# Surrogate-model predictions for possibly hypothetical materials

## Pt(001)/Co-terminated CoSi(111)
ML-r2SCAN+rVV10 results
remark: this method failed a lab check
work of interfacial separation per unit area: 4.30 J m-2

## Ir(001)/ZnGa2O4(001)
ML-r2SCAN+rVV10 results
remark: this method failed a lab check
work of interfacial separation per unit area: 1.59 J m-2

## Pt(001)/ZnWO4(010)
ML-r2SCAN+rVV10 results
remark: this method failed a lab check
work of interfacial separation per unit area: 0.91 J m-2

## CuZn(110) on Mo-ended SrMoO3(001) (cubic perovskite structure)
ML-r2SCAN+rVV10 results
remark: this method failed a lab check
work of interfacial separation per unit area: 1.54 J m-2